Estimates from a network trained on simulations (not simulated directly)

compound & space group & system & theory & remark & result \\
\hline
C$_{15}$H$_9$N$_3$O$_2$ & P$\bar{1}$, No. 2 & - & ML-r2SCAN+rVV10 & - & m$_h$ 7 m_e \\
MgLi$_2$GeTe$_4$ & I$\bar{4}$2m, No. 121 & magnesium vacancy & ML-r2SCAN+rVV10 with HSE06 band edges & further charges may be stable & E(0/1-) - E$_{VBM}$ 0.6 eV \\
IrRhNb & Pnma, No. 62 & - & ML-r2SCAN, quasi-harmonic to first order & - & direction-averaged linear expansion coefficient α$_L$(300 K) computed with the r2SCAN functional 7 ppm/°C \\
SnMo2O8 & Cc & - & ML-r2SCAN meta-GGA & - & estimated bandgap 3.1 eV \\
CrMg$_2$Si$_3$ & Cmcm, No. 63 & - & ML-HSE06 hybrid DFT & - & estimated bandgap 0.0 eV \\
Sn$_3$CaF$_{12}$ & Cc, No. 9 & - & ML-r2SCAN meta-GGA & without LO-TO splitting & highest Γ-point phonon frequency 616 cm⁻¹ \\
In$_x$Ga$_{1-x}$As (x = 0.8125)/In$_{0.1875}$Al$_{0.8125}$As$_{0.8125}$Sb$_{0.1875}$, (001) orientation, at the in-plane lattice constant of AlAs$_{0.25}$Sb$_{0.75}$ & - & - & ML-HSE06 + spin-orbit coupling & this method failed a lab check & conduction band offset of In$_{0.1875}$Al$_{0.8125}$As$_{0.8125}$Sb$_{0.1875}$ with respect to In$_{0.8125}$Ga$_{0.1875}$As 1.0 eV \\
C$_8$H$_{13}$I$_2$NO & P2$_1$, No. 4 & evaluated at temperature T = 300 K & ML-r2SCAN meta-GGA & - & lattice thermal conductivity without isotope scattering 0.9 W/(m K) \\
ZnO–Ga$_2$O$_3$–GeO$_2$ glass (85.1 mol% ZnO, 6.4 mol% Ga$_2$O$_3$, 8.5 mol% GeO$_2$) & - & - & ML-r2SCAN meta-GGA & a learned potential made the glass & static dielectric constant 12 \\
LiAlS2 & P41212 & - & ML-r2SCAN meta-GGA & - & direction-averaged phonon thermal conductivity of the isotopically pure crystal at 300 K from the Boltzmann transport equation with r2SCAN 9 W/(m K) \\
Mg$_7$Sc$_6$Ge$_2$RuRh$_3$ & P6/mmm, No. 191 & - & ML-r2SCAN meta-GGA & - & estimated bandgap 0.0 eV \\
AuIrZr & P2$_1$/m, No. 11 & - & ML-r2SCAN meta-GGA & - & estimated bandgap 0.0 eV \\
AlGaInMnO$_6$ & P$\bar{1}$, No. 2 & - & ML-r2SCAN meta-GGA & - & incompressibility 182 GPa \\
Ga$_3$PtBa & Pmn2$_1$, No. 31 & - & ML-r2SCAN+rVV10 & - & plasma energy 3.5 eV \\
ScPdSn6 & P4/mmm & - & ML-r2SCAN meta-GGA & - & plasma energy 4.8 eV \\
MgPdRh2O6 & Cmmm & - & ML-r2SCAN meta-GGA & - & shear elastic modulus 68 GPa \\